Estimated by a model fitted to DFT

surrogate r2SCAN+rVV10 predicts that AlInAs2 (100) [zincblende (110)] with a Bi2Ir2O7 (110) overlayer (remark: this method failed a lab check: work of separation) has a work of separation (WoS) of 1.85 J/m2.
surrogate r2SCAN+rVV10 gives monoclinic HfZrO4 (001) [ferroelectric hafnia (100)] with a Ra (110) overlayer (remark: this method failed a lab check: work of separation) a work of separation (WoS) of 0.97 J/m2.
surrogate r2SCAN+rVV10 gives Pnma GdGaO3(100) on Pnma LaCrO3(100) a work of separation (WoS) of 3.17 J/m2.
surrogate r2SCAN+rVV10 gives TiIr3 (100) with a ZrRh3 (100) overlayer a work of separation (WoS) of 6.74 J/m2.
surrogate r2SCAN+rVV10 predicts that Ti2InN (0001) with a Co2FeAl (111) overlayer has a work of separation (WoS) of 4.87 J/m2.
surrogate r2SCAN+rVV10 predicts that AgCuS (001) with a PtTe2 (0001) overlayer (remark: this method failed a lab check: work of separation) has a work of separation (WoS) of 0.66 J/m2.
surrogate r2SCAN+rVV10 predicts that CuSe2 (001) with a Cu (100) overlayer has a work of separation (WoS) of 2.18 J/m2.
surrogate r2SCAN+rVV10 gives Ta3S2 (010) with a HfGe2 (021) overlayer a work of separation (WoS) of 0.46 J/m2.